Estimates, from a fitted model

Right, the ML-estimated mean atomic volume of Ba3U2P4O19 is 15.31 Å³.